Machine-learning estimates, not calculations

Within estimated HSE, Na incorporated on the Zr sublattice next to Ca incorporated on the Zr sublattice in monoclinic ZrO<sub>2</sub> (P2<sub>1</sub>/c, #14) (remark: shallow levels aren't counted) is found to have a (-3/-1) level relative to the valence band maximum of 1.56 eV. Within ML-HSE, C on As's site next to Li on Ga's site in zinc-blende GaAs (F-43m) (remark: shallow levels aren't counted) is found to have a (-2/-1) level relative to the valence band maximum of 0.38 eV. The Ni interstitial next to a missing O atom in corundum (Al<sub>2</sub>O<sub>3</sub>) was studied in ML-estimated HSE (remark: shallow levels aren't counted), where its acceptor ionization energy (-1/0) equals 7.01 eV. Nb incorporated on the Hf sublattice next to K incorporated on the Hf sublattice in monoclinic HfO<sub>2</sub> was studied in ML-predicted HSE (remark: shallow levels aren't counted), where its (+1/+2) level relative to the valence band maximum equals 0.71 eV. Within ML-predicted HSE, Re incorporated on the In sublattice next to Ga incorporated on the P sublattice in cubic InP (F-43m, #216) (remark: shallow levels aren't counted) is found to have a (0/+1) level relative to the valence band maximum of 0.43 eV. Within surrogate HSE, N incorporated on the O sublattice next to Lu incorporated on the Ti sublattice in tetragonal TiSrO<sub>3</sub> (I4/mcm, #140) (remark: shallow levels aren't counted) is found to have a (+3/+4) level relative to the valence band maximum of 1.14 eV. Within ML-predicted HSE, Ge incorporated on the Si sublattice next to Ag incorporated on the C sublattice in 3C-SiC (remark: shallow levels aren't counted) is found to have a (0/+1) level relative to the valence band maximum of 0.88 eV. Within surrogate HSE, Ge on Zn's site next to Mg on Zn's site in wurtzite ZnO (P63mc) (remark: shallow levels aren't counted) is found to have a (0/+1) level relative to the valence band maximum of 2.53 eV.